Calculated results with some random noise added

formula	space group	system	functional	result
4H-SiC	P63mc	Cl on C's site next to Mg on Si's site	approximate DFT-HSE06	Eb for neutral pair from neutral constituents (isolated defects minus complex) 6.04 eV
sapphire (aluminium oxide)	-	N_O-Zn_Al associate	approximate DFT-HSE06	Eb for (N_O-Zn_Al)⁺² from N_O⁺² + Zn_Al⁰ (isolated defects minus complex) 2.08 eV